Estimated by a model fitted to DFT

- Ce(001) on CoSi(001) (FeSi structure): estimated r2SCAN+rVV10 (remark: this method has passed no lab check, and failed one on pairs that react) work of separation 3.48 J m⁻²
- hexagonal Sr(10-11)/tetragonal Y<sub>2</sub>BiO<sub>2</sub>(001) interface: estimated r2SCAN+rVV10 work of separation 2.03 J m⁻²
- hexagonal WN(0001)/trigonal GeO<sub>2</sub>(10-11) interface: estimated r2SCAN+rVV10 (remark: this method failed a lab check: work of separation) work of separation 2.7 J m⁻²
- tetragonal VNi<sub>3</sub>(001)/tetragonal NbAs(001) interface: estimated r2SCAN+rVV10 work of separation 5.17 J m⁻²
- cementite-type Cr<sub>3</sub>C(001)/cubic Si(100) interface: estimated r2SCAN+rVV10 (remark: this method failed a lab check: work of separation) work of separation 3.88 J m⁻²
- hexagonal MoTe<sub>2</sub>(0001)/orthorhombic OsP<sub>2</sub>(010) interface: estimated r2SCAN+rVV10 work of separation 0.45 J m⁻²
- orthorhombic Fe<sub>3</sub>Al<sub>2</sub>Si<sub>4</sub>(010)/rhombohedral Cs<sub>2</sub>O(0001) interface: estimated r2SCAN+rVV10 (remark: this method failed a lab check: work of separation) work of separation 0.56 J m⁻²
- orthorhombic Nb<sub>2</sub>C(011)/double perovskite Ca<sub>3</sub>WO<sub>6</sub>(001) interface: estimated r2SCAN+rVV10 (remark: this method failed a lab check: work of separation) work of separation 1.89 J m⁻²